Estimates, from a fitted model

# ML-estimated Debye temperature [kelvins]
LaPt0.62Si1.38 [P6/mmm, No. 191], 330
Zr0.266Mn2.394Rh5B2, 370
SrPtP, 260
TaSiO [Pnma], 460
O14P5SmTi3, 440
Eu2Hf2O7, 440
Tb3As4Pd4, 260
K0.25Y0.75 [Im-3m, No. 229], 180
Zr4CrGa, 280
Ba2Sc3As2O2, 290
KAg3Ru4O12, 380
Fe2.64GeS1.2Te0.8, 260
DyTiSi0.9C0.1, 350
Ce3Cu3Sn4 [I-43d, No. 220], 260
Pt0.9Sb0.84Se0.94S0.06, 230
In4HfV2, 300
Al2Cr5P, 520
SbPRe, 390
K3Y2SbO6, 340
Ba2Ga7Pd, 270
Ta3IrSi, 290
K4Eu2Zn5Ni8As12, 220
Sr2As2W3O2, 270
HoTiCu, 230